Output of a DFT surrogate for materials that may not exist:

InAlP (In fraction 0.875)/Hg0.0625Mg0.9375S0.6875Te0.3125 heterojunction on a (001) In0.375Al0.625As substrate by ML-HSE06 + SOC (remark: this method failed a lab check) => electron barrier from the first layer into the second 0.4 eV
In0.875Al0.125P/In0.125Ga0.875As0.5Sb0.5 on InP(001) by ML-HSE06 + SOC (remark: this method failed a lab check) => electron barrier from the first layer into the second -0.1 eV
Al0.875Ga0.125As0.625P0.375/Si heterojunction on a (110) GaAs substrate by ML-HSE06 + SOC (remark: this method failed a lab check) => electron barrier from the first layer into the second -0.4 eV
In0.625Al0.375As/AlP0.5625Sb0.4375 on GaAs(001) by ML-HSE06 + SOC (remark: this method failed a lab check) => electron barrier from the first layer into the second 0.0 eV